To the reader: each result here is what a machine-learned model estimates the named functional would give, not a calculation or measurement. Some random noise has been added.

In this work, the total binding energy (fully separated minus clustered, neutral charge states throughout) for a single SiMg2V defect in Ge (germanium) at the ML-predicted DFT-HSE06 level is 2.84 eV.
For the In_Ge–H_Ge pair in diamond-cubic Ge (No. 227), we find the ML-predicted DFT-HSE06 Eb (energy released on pairing) for neutral pair from neutral constituents to be 1.2 eV.
The stepwise interstitial binding energy for the Zn4V complex in silicon-I with a single tantalum interstitial attached (remark: all defects neutral), according to ML-predicted DFT-HSE06, is about 2.0 eV.
Evaluating the neutral-interstitial binding energy for the defect in diamond-cubic Ge (Fd-3m) made by adding a single hafnium interstitial to a complex of one vacancy and four Te on adjoining lattice sites with ML-predicted DFT-HSE06 gives about 1.6 eV.
For Al on Si's site next to N on Si's site in diamond cubic Si (Fd-3m), the binding energy (positive if they attract) (between neutral defects) expected from ML-predicted DFT-HSE06 is 2.05 eV.
We consider the Cd_Ge–Co_Ge complex in zinc-blende Si0.5Ge0.5 (long-range-ordered alloy), for which the ML-predicted DFT-HSE06 binding energy (positive if they attract) (between neutral defects) is about 0.2 eV.
Estimated overall cluster binding energy (all species neutral, positive when more stable than the fully separated parts) for the dopant-decorated vacancy N2InV in diamond-cubic germanium (Fd-3m, No. 227) (ML-predicted DFT-HSE06): about 4.3 eV.
Based on ML-predicted DFT-HSE06, the vacancy-dopant cluster binding energy (amount by which the neutral cluster lies below all its isolated neutral parts) for a single CGa3V defect in diamond cubic Si is estimated at 4.1 eV.
Entry for a dopant-vacancy complex of composition TeBe2V in diamond-cubic Ge (Fd-3m) (remark: all defects neutral): ML-predicted DFT-HSE06 overall binding energy = 3.7 eV.
The binding energy of the complex (> 0 is attractive) for neutral pair from neutral constituents for Na on Ge's site next to vanadium on Ge's site in zinc-blende SiGe (F-43m, an ordered alloy), according to ML-predicted DFT-HSE06, is about 1.8 eV.
For the total complex binding energy (summed formation energies of the neutral constituents minus that of the neutral cluster) of the vacancy-dopant cluster Ga2S2V in diamond cubic Si (Fd-3m), ML-predicted DFT-HSE06 yields 8.27 eV.
Within the ML-predicted DFT-HSE06 approximation, the complex binding energy for neutral defects (> 0 is attractive) for interstitial F next to interstitial H in zinc-blende SiGe (F-43m, an ordered alloy) takes the value 1.6 eV.
ML-predicted DFT-HSE06 predicts the binding energy (positive if they attract) (between neutral defects) for the lithium–hafnium complex (Li_i–Hf_Si) in zinc blende Si0.5Ge0.5 (an ordered alloy) to be 0.2 eV.
Within the ML-predicted DFT-HSE06 approximation, the binding energy (positive = bound) for neutral defects for Br on Ge's site next to Pd on Ge's site in diamond-cubic Ge (Fd-3m) takes the value 1.87 eV.
The predicted trapping energy (energy released when the neutral cluster binds one more neutral interstitial) for the defect in diamond cubic Si (Fd-3m) made by adding an interstitial platinum atom to a single As2V defect, using ML-predicted DFT-HSE06, is 4.0 eV.
Note that the ML-predicted DFT-HSE06 interstitial binding energy (relative to the existing neutral cluster and a distant neutral interstitial, positive if bound) for the vacancy-dopant cluster S4V in diamond cubic Si with an interstitial manganese atom attached is 0.6 eV.
Within the ML-predicted DFT-HSE06 approximation, the interstitial-to-cluster binding energy for the complex formed when a single sulfur interstitial joins a vacancy with two S on neighbouring lattice sites in diamond cubic elemental silicon (remark: all defects neutral) takes the value 4.5 eV.
Based on ML-predicted DFT-HSE06, the interstitial trapping energy for a single zirconium interstitial added to the dopant-decorated vacancy SbV in Si (remark: all defects neutral) is estimated at 2.81 eV.
